A fitted model's guesses (not simulated directly):

Cs2BeVS4 (Fddd) by ML-r²SCAN+rVV10 → F_vib(1000 K) -386 meV per atom
La2SiC (P21/m, #11) by ML-r2SCAN meta-GGA → ρ 5.47 g/cm³